Estimates, from a fitted model

compound | ML-estimated a-axis length [ångströms]
CsHf2P3O12 [R-3c]: 8.73
tetragonal BaCuFeLaO5 [P4mm]: 3.896
tetragonal BClH4Na2S4 [P4/nmm]: 8.95
V0.1Pd0.9 [Fm-3m]: 7.39
rhombohedral C0.2N0.8 [R-3m]: 5.986
rhombohedral Ba0.05Ca0.95Ag4As2 [R-3m]: 4.669
MgAg3C2BrO6 [Fd-3m]: 10.30
cubic Zr1.2Sc1.8CoN0.87 [Pm-3m]: 5.315
tetragonal CoO6SbSr2 [I4/m]: 5.414
LuO2C2 [P4/mbm]: 5.272
rhombohedral Mo3O4 [R-3]: 8.61
FeHS2 [R3m]: 4.980
tetragonal Ga2.88FeGe0.12 [P42/mnm]: 6.70
ScCuP [P-62m]: 6.203
cubic Co0.54Zn0.46O [Fm-3m]: 4.012
NdAsSc [I4/mmm]: 4.165
NbP0.25N0.75O5 [P4/n]: 7.48
cubic Li2RbSn17 [Fd-3m]: 14.21
NaMgNiSn [F-43m]: 6.140
K3PF6 [R-3m]: 8.38
tetragonal F13NaSb4 [I4/m]: 9.97
hexagonal GdGe6Mn5W [P6/mmm]: 5.290
rhombohedral Mg2PtSn4 [R-3m]: 5.937
tetragonal Al0.8B0.2H4Na [I41/a]: 6.33
hexagonal N2PrPt3 [P6/mmm]: 5.626
tetragonal HoSi2Zn2 [I4/mmm]: 4.112
tetragonal Ca5Gd8Mn4O21 [I4/m]: 8.53
Ca6Bi43Au4 [P63/mcm]: 8.08
cubic Sm4FeGa5.48Ge6.52 [Im-3m]: 7.16
tetragonal HoPd2Sn2 [I4/mmm]: 4.438
cubic Fe0.2Mn0.8 [I-43m]: 6.54
GdAl3 [Pm-3m]: 4.604